# Learned estimates of DFT results for known or invented materials

Ge–Te–S glass (26 at.% Ge, 28 at.% Te and 46 at.% S) was studied in ML-r2SCAN+rVV10 (remark: a learned potential made the glass), where its material density equals 3.75 g/cm3.
Within ML-r2SCAN+rVV10, amorphous Ba52Ti48 oxynitride with 37% N (remark: a learned potential made the glass) is found to have a material density of 4.78 g/cm3.
Hf-Mg-O-N glass (cation ratio Hf:Mg = 70:30, N/(N+O) = 0.13) was studied in ML-r2SCAN+rVV10 (remark: a learned potential made the glass), where its material density equals 8.23 g/cm3.
Within ML-r2SCAN+rVV10, Si-Sr-O-N glass (cation ratio Si:Sr = 79:21, N/(N+O) = 0.71) (remark: a learned potential made the glass) is found to have a material density of 3.29 g/cm3.
Si-Y-O-N glass (cation ratio Si:Y = 65:35, N/(N+O) = 0.33) was studied in ML-r2SCAN+rVV10 (remark: a learned potential made the glass), where its material density equals 3.69 g/cm3.
Zr-Hf-La-O-N glass (cation ratio Zr:Hf:La = 40:37:23, N/(N+O) = 0.07) was studied in ML-r2SCAN+rVV10 (remark: a learned potential made the glass), where its material density equals 7.11 g/cm3.
Within ML-r2SCAN+rVV10, Ge–Sb–Te glass (63 at.% Ge, 10 at.% Sb and 27 at.% Te) (remark: a learned potential made the glass) is found to have a material density of 5.49 g/cm3.
amorphous Cu54Bi40Ge6 oxide was studied in ML-r2SCAN+rVV10 (remark: a learned potential made the glass), where its material density equals 7.15 g/cm3.
Within ML-r2SCAN+rVV10, Lu₀.₅₂Ta₀.₃₈P₀.₁Ox glass (remark: a learned potential made the glass) is found to have a material density of 8.05 g/cm3.
Within ML-r2SCAN+rVV10, silicon tin oxide glass (Sn/(Si+Sn) = 0.39) (remark: a learned potential made the glass) is found to have a material density of 3.71 g/cm3.
glassy Fe–Ta–Co (71 at.% Fe, 15 at.% Ta and 14 at.% Co) was studied in ML-r2SCAN (remark: a learned potential made the glass), where its material density equals 9.84 g/cm3.
Within ML-r2SCAN+rVV10, Al₀.₃₆Si₀.₃Y₀.₂₃B₀.₁₁Ox glass (remark: a learned potential made the glass) is found to have a material density of 3.31 g/cm3.
amorphous W72K28 oxide was studied in ML-r2SCAN+rVV10 (remark: a learned potential made the glass), where its material density equals 5.15 g/cm3.
Within ML-r2SCAN+rVV10, amorphous In56Al20Sn14Mg10 oxide (remark: a learned potential made the glass) is found to have a material density of 5.94 g/cm3.
Within ML-r2SCAN, amorphous Fe43B41W16 (remark: a learned potential made the glass) is found to have a material density of 9.75 g/cm3.
Ba–In–Te–Se glass (22 at.% Ba, 6 at.% In, 10 at.% Te and 62 at.% Se) was studied in ML-r2SCAN+rVV10 (remark: a learned potential made the glass), where its material density equals 5.08 g/cm3.